Within ML-r²SCAN, Pd2Ga on top of GaSb (110) is found to have an interface energy of 0.55 J/m².
SrSi on top of In2AsP (001) was studied in ML-r²SCAN, where its interface energy equals -0.69 J/m².
Within ML-r²SCAN, V5Si3 on top of ZnO (10-10) is found to have an interface energy of 1.49 J/m².
Within ML-r²SCAN, LaS on top of AlN (10-10) is found to have an interface energy of 1.81 J/m².
HfGe2 on top of ZnO (000-1) was studied in ML-r²SCAN, where its interface energy equals -3.02 J/m².
Within ML-r²SCAN, RuSb on top of InP (110) is found to have an interface energy of 0.55 J/m².
Within ML-r²SCAN, ZrRh3 on top of Si (111), with segregated Ga is found to have an interface energy of -0.92 J/m².
Ni2B on AlGaN2(10-10) was studied in ML-r²SCAN, where its interface energy equals 2.01 J/m².
PdCoO2 on top of InP (110) was studied in ML-r²SCAN, where its interface energy equals -1.77 J/m².
Zr5Ge3 on top of AlN (10-10) was studied in ML-r²SCAN, where its interface energy equals 2.03 J/m².
Within ML-r²SCAN, ZrIr3 on Si(001) is found to have an interface energy of -0.20 J/m².
Within ML-r²SCAN, Nb3Pt on GaSb(001) is found to have an interface energy of 0.80 J/m².
Within ML-r²SCAN, ZrBi on 3C-SiC(110) is found to have an interface energy of 1.78 J/m².
Within ML-r²SCAN, PtSn on top of InP (001) is found to have an interface energy of 0.79 J/m².
Within ML-r²SCAN, Sc5Si3 on top of Si (001), with segregated Mo is found to have an interface energy of 0.72 J/m².
Sb on top of c-BN (110) was studied in ML-r²SCAN, where its interface energy equals 3.42 J/m².
Cu3Se2 on top of Cd2SeTe (001) was studied in ML-r²SCAN, where its interface energy equals 0.31 J/m².
Within ML-r²SCAN, LaSi2 on top of AlAs (001) is found to have an interface energy of -0.05 J/m².
Within ML-r²SCAN, Ti3SiC2 on top of InAlAs2 (110) is found to have an interface energy of -0.55 J/m².
Pd on top of InAlAs2 (110) was studied in ML-r²SCAN, where its interface energy equals -1.63 J/m².
NbRh3 on top of Ge (110) was studied in ML-r²SCAN, where its interface energy equals 0.30 J/m².
Within ML-r²SCAN, ZrPd3 on top of GaN (000-1) is found to have an interface energy of 1.55 J/m².
Within ML-r²SCAN, ZrNi on Si(111) is found to have an interface energy of -0.52 J/m².
Ti3Ga on top of Cd2SeTe (110) was studied in ML-r²SCAN, where its interface energy equals 0.29 J/m².